compound & method & remark & result \\
\hline
Al(111)/1L BiOCl & ML-r²SCAN+rVV10 with HSE06 band edges & this method failed a lab check & Schottky barrier Φn -0.27 eV \\
Pm-3m Ti3AlC(110) on I4/mmm Sr4P2O(101), fit 3 & ML-r²SCAN+rVV10 & this method failed a lab check & work of separation 2.00 J/m^2 \\